compound & symmetry & case & theory & remark & result \\
\hline
Si$_{0.57}$La$_{0.33}$W$_{0.1}$O$_{1.94}$ glass & - & - & ML-HSE06 & a learned potential made the glass & predicted band gap (tail states included) 5.03 eV \\
Mg2PdPt & P21 & - & ML-PBEsol + spin-orbit coupling & - & room-temperature resistivity 8.6 μΩ-cm \\
In$_3$HgPt$_2$(110) surface & Pn-3m & - & ML-PBEsol & - & surface formation energy 0.85 J/m2 \\
ordered Rb$_{1.5}$K$_{0.5}$ThSe$_3$ & C2/m & evaluated at temperature T = 300 K & ML-r²SCAN+rVV10 & - & lattice thermal conductivity without isotope scattering 1.56 W m⁻¹ K⁻¹ \\
Pd$_6$LaP$_4$(11-22) surface & P-6m2 & - & ML-RPBE & - & E$_{ads}$(Cl) from RPBE -1.26 eV \\
BaNaN & P6$_3$/mmc & - & ML-r²SCAN+rVV10 & - & electron effective mass 0.32 m0 \\
PdLiKF$_6$ & P312 & missing fluorine atom & ML-HSE06 & further charges may be stable & acceptor level (0/-) above E$_v$ 4.23 eV \\
Na$_4$LiAs$_3$ & R-3m & - & ML-r²SCAN+rVV10 & - & E$_f$ -0.55 eV atom⁻¹ \\